Task: estimate the ML-r2SCAN+rVV10 with HSE06 band edges result for the Zn3P2(001)/AlGaN2(100) [wurtzite (11-20)] interface.
Answer: valence band lineup (Zn3P2 measured from AlGaN2) 2.1 eV

Q: What does ML-r2SCAN+rVV10 with HSE06 band edges give for P42/mnm MgTa2O6(100) on Im-3 IrAs3(110)?
A: The valence band lineup (MgTa2O6 measured from IrAs3) is -4.0 eV.

Task: estimate the ML-r2SCAN+rVV10 with HSE06 band edges result for Fm-3m NaCl(100) on Pnma TcP3(100).
Answer: valence band lineup (NaCl measured from TcP3) -2.6 eV

Q: What does ML-r2SCAN+rVV10 with HSE06 band edges give for the CaSO4(010)/GaAs(110) interface?
A: The valence band lineup (CaSO4 measured from GaAs) is -3.8 eV.

Task: estimate the ML-r2SCAN+rVV10 with HSE06 band edges result for I-42d AgGaTe2(101) on P-3m1 CaI2(0001).
Answer: valence band lineup (AgGaTe2 measured from CaI2) 1.8 eV

Task: estimate the ML-r2SCAN+rVV10 with HSE06 band edges result for the SrTe(100)/HoN(100) interface (remark: 4f levels left out).
Answer: valence band lineup (SrTe measured from HoN) -0.5 eV

Q: What does ML-r2SCAN+rVV10 with HSE06 band edges give for the Cs2HgO2(001)/CdZrAs2(100) (I-42d) interface?
A: The valence band lineup (Cs2HgO2 measured from CdZrAs2) is 0.2 eV.

Q: What does ML-r2SCAN+rVV10 with HSE06 band edges give for the SrO(100)/AlP(111)A interface?
A: The valence band lineup (SrO measured from AlP) is -2.7 eV.

Task: estimate the ML-r2SCAN+rVV10 with HSE06 band edges result for Fm-3m NaF(100) on Fd-3m Ge(110), fit 3.
Answer: valence band lineup (NaF measured from Ge) -4.7 eV

Q: What does ML-r2SCAN+rVV10 with HSE06 band edges give for the GeSe(100)/SrTiO3(100) interface, coincidence cell 3?
A: The valence band lineup (GeSe measured from SrTiO3) is 2.3 eV.

Q: What does ML-r2SCAN+rVV10 with HSE06 band edges give for C2/c BiVO4(010) on Fm-3m SrCl2(111)?
A: The valence band lineup (BiVO4 measured from SrCl2) is 0.2 eV.

Task: estimate the ML-r2SCAN+rVV10 with HSE06 band edges result for the Bi4Si3O12(100)/Y3TaO7(010) interface.
Answer: valence band lineup (Bi4Si3O12 measured from Y3TaO7) -0.4 eV

Q: What does ML-r2SCAN+rVV10 with HSE06 band edges give for the ZrS3(001)/Cu2WS4(001) interface?
A: The valence band lineup (ZrS3 measured from Cu2WS4) is -0.3 eV.

Q: What does ML-r2SCAN+rVV10 with HSE06 band edges give for the CdF2(111)/BaSnO3(100) interface?
A: The valence band lineup (CdF2 measured from BaSnO3) is -2.4 eV.

Q: What does ML-r2SCAN+rVV10 with HSE06 band edges give for the Zn2SnO4(101) [spinel (111)]/B6O(01-12) interface?
A: The valence band lineup (Zn2SnO4 measured from B6O) is -1.9 eV.

Task: estimate the ML-r2SCAN+rVV10 with HSE06 band edges result for the Ag2ZnSnS4(001)/LaOF(100) interface, coincidence cell 2.
Answer: valence band lineup (Ag2ZnSnS4 measured from LaOF) 1.6 eV